Machine-learning estimates, not calculations

ML-estimated HSE06 gives the F_O-C_i complex in monoclinic ZrO2 a fixed-charge binding energy for F_O(0) + C_i(-2) + e⁻ → F_O–C_i(-3) of 0.76 eV.
ML-predicted HSE06 predicts that oxygen in place of one aluminum atom paired with zinc in place of one aluminum atom in α-Al2O3 has a binding energy (positive if they attract) (O_Al(-3) + Zn_Al(-1) → O_Al–Zn_Al(-4)) of -0.53 eV.
ML-predicted HSE06 predicts that substitutional Ta on the Hf sublattice next to a Ni atom at an interstitial site in polar orthorhombic HfO2 has a complex binding energy, Ta_Hf(-1) + Ni_i(0) → Ta_Hf–Ni_i(-1) of 0.79 eV.
ML-estimated HSE06 gives B on Ga's site next to interstitial Ga in β-Ga2O3 a complex binding energy, B_Ga(0) + Ga_i(+1) → B_Ga–Ga_i(+1) of 1.97 eV.
surrogate HSE06 predicts that substitutional Nb on the W sublattice paired with Te on the S site in 2H-WS2 has a pair binding energy for a Fermi level at the valence band's top of -0.03 eV.
ML-predicted HSE06 predicts that Sc at a B site paired with substitutional Sr on the B sublattice in zinc-blende BAs has a binding energy (positive if they attract) (Fermi level at the valence band's top) of 0.48 eV.
ML-HSE06 predicts that the nearest-neighbour pair of In on the Zn sublattice and C substituting for Zn in zinc-blende ZnTe has a reaction energy gain for C_Zn(-2) + In_Zn(+1) → C_Zn–In_Zn(-1) of 0.86 eV.
estimated HSE06 predicts that a single Sr atom replacing Ga directly beside substitutional Re on the Ga site in wurtzite GaN has a binding energy (positive if they attract) (between neutral defects) of 2.64 eV.
estimated HSE06 predicts that a nearest-neighbor pair of a P_C substitution and germanium in place of one carbon atom in 4H-SiC has a binding energy (Fermi level at the conduction band's bottom) of -0.13 eV.
ML-HSE06 gives the B-on-Si substitution and one Cl atom in an interstitial position on neighbouring sites in diamond cubic Si in Fd-3m a binding energy with the Fermi level at mid-gap of 0.77 eV.
ML-estimated HSE06 predicts that the 1NN complex of substitutional Mo on the In site with the Mo_In substitutional defect in bixbyite In2O3 in Ia-3 has a binding energy (positive if they attract) (Mo_In(+2) + Mo_In(+3) → Mo_In–Mo_In(+5)) of -1.89 eV.
ML-estimated HSE06 predicts that the Na_i-O_i complex in A-La2O3 has a neutral complex dissociation energy of 2.56 eV.
ML-predicted HSE06 predicts that C on Si's site next to Cd on Si's site in β-Si3N4 in P63/m has a fixed-charge binding energy (q = -4) of -0.87 eV.
estimated HSE06 predicts that Mg on Cd's site next to P on Te's site in zinc-blende CdTe has a binding energy with the Fermi level at mid-gap of 0.2 eV.
surrogate HSE06 gives Al on Zr's site next to interstitial Na in HfZrO4 in Pc (an ordered alloy) a complex binding energy for total charge -1 of 0.65 eV.
surrogate HSE06 predicts that the 1NN complex of a single Ni interstitial with a single Fe atom replacing W in bulk 2H-WSe2 has a charge-neutral pair binding energy of 0.21 eV.
estimated HSE06 predicts that interstitial Na beside Ba on the Ge site in quartz-type GeO2 has a defect-pair binding energy for Ba_Ge(-1) + Na_i(+1) → Ba_Ge–Na_i(0) of 1.6 eV.
surrogate HSE06 predicts that the 1NN complex of a single Al atom replacing Sn with C on the O sublattice in rutile SnO2 has a binding energy for all-neutral constituents of 3.44 eV.
ML-estimated HSE06 predicts that Ga occupying one Mo site as a nearest neighbour of one Ti atom in place of a host Mo atom in 2H-MoS2 in P63/mmc has an association energy for Ga_Mo(-1) + Ti_Mo(-1) → Ga_Mo–Ti_Mo(-2) of -0.06 eV.
estimated HSE06 gives Al on Si's site next to Ca on Si's site in alpha-quartz SiO2 in P3221 a binding energy of the complex formed via Al_Si(-1) + Ca_Si(-2) → Al_Si–Ca_Si(-3) of -1.99 eV.
ML-estimated HSE06 gives yttrium at a hafnium site beside germanium replacing a silicon atom in hafnon (HfSiO4) a binding energy (attraction positive) for Ge_Si(+1) + Y_Hf(0) → Ge_Si–Y_Hf(+1) of 0.11 eV.
ML-estimated HSE06 gives the 1NN complex of Sb on the Ga sublattice with C on the Sb sublattice in cubic GaSb a binding energy, neutral complex from neutral partners of 1.08 eV.
surrogate HSE06 predicts that C on In's site next to Ga on P's site in zinc-blende InP has a binding energy (positive if they attract) (Fermi level at the valence band's top) of 1.1 eV.
ML-predicted HSE06 gives a complex of Ge substituting for Ti and an In atom occupying a Ti site in rutile TiO2 in P42/mnm a binding energy associated with Ge_Ti(0) + In_Ti(0) → Ge_Ti–In_Ti(0) of 0.02 eV.
ML-HSE06 predicts that the B_C-Cr_i complex in diamond (C) has a binding energy of the complex formed via B_C(-1) + Cr_i(+2) → B_C–Cr_i(+1) of 2.95 eV.
ML-estimated HSE06 gives a single Ag atom replacing Mg next to an empty O lattice site in rock-salt MgO an energy gain upon Ag_Mg(0) + v_O(+2) → Ag_Mg–v_O(+2) of 0.59 eV.
ML-HSE06 predicts that Sr on Ga's site next to interstitial H in In0.5Ga0.5As, with In and Ga in alternate (001) planes (the real alloy is mostly random) has a binding energy of the complex formed via Sr_Ga(-1) + H_i(+1) → Sr_Ga–H_i(0) of 0.67 eV.
ML-predicted HSE06 gives O on Si's site next to Sn on Si's site in zinc-blende SiGe (an ordered alloy) a binding energy (positive if they attract) (O_Si(+2) + Sn_Si(0) → O_Si–Sn_Si(+2)) of 0.22 eV.
ML-HSE06 gives a nearest-neighbor pair of an Y atom occupying a Be site and a Hf_Be substitution in wurtzite BeO a binding energy associated with Hf_Be(0) + Y_Be(0) → Hf_Be–Y_Be(0) of 1.89 eV.
ML-predicted HSE06 gives the first-neighbour pair formed by the Si_As substitutional defect and I at a site normally held by As in zinc-blende GaAs a stabilization energy of the pair in I_As(+2) + Si_As(-1) → I_As–Si_As(+1) of 0.53 eV.
surrogate HSE06 gives substitutional Al on the Zn sublattice next to substitutional Se on the O sublattice in wurtzite ZnO a binding energy of the +1 complex of -0.19 eV.
ML-predicted HSE06 predicts that Se on P's site next to Se on P's site in zinc-blende GaP has a binding energy (positive if they attract) (Fermi level at the conduction band's bottom) of -0.36 eV.